At the ML-r²SCAN+rVV10 with HSE06 band edges level, a Pt(110) [Fm-3m]/MgAl2O4(111) [Fd-3m] stack (remark: this method failed a lab check) shows an n-type Schottky barrier height of 3.85 eV.

According to ML-r²SCAN+rVV10 with HSE06 band edges, P63/mmc Co(0001) on Fd-3m MgAl2O4(110), fit 2 (remark: this method failed a lab check) has an n-type Schottky barrier height of 3.32 eV.

At the ML-r²SCAN+rVV10 with HSE06 band edges level, a HfMo2(111) [Fd-3m]/Ba3As2O8(0001) [R-3m] stack (remark: this method failed a lab check) shows an n-type Schottky barrier height of 1.01 eV.

At the ML-r²SCAN+rVV10 with HSE06 band edges level, an Ag(111) [Fm-3m]/GaN(10-10) [P63mc] stack (remark: this method failed a lab check) shows an n-type Schottky barrier height of 1.41 eV.

According to ML-r²SCAN+rVV10 with HSE06 band edges, P-6m2 NbN(10-10) on Pnma BiF3(010), fit 2 (remark: this method failed a lab check) has an n-type Schottky barrier height of 1.91 eV.

At the ML-r²SCAN+rVV10 with HSE06 band edges level, a FeCo(110) [Pm-3m]/AlN(11-20) [P63mc] stack (remark: this method failed a lab check) shows an n-type Schottky barrier height of 2.84 eV.

According to ML-r²SCAN+rVV10 with HSE06 band edges, a CuSe2(010) [Pnnm]/ZnGeAs2(110) [I-42d] stack (remark: this method failed a lab check) has an n-type Schottky barrier height of 0.74 eV.

According to ML-r²SCAN+rVV10 with HSE06 band edges, a FeAl6(100) [Cmcm]/In2Ge2O7(010) [C2/m] stack (remark: this method failed a lab check) has an n-type Schottky barrier height of -0.13 eV.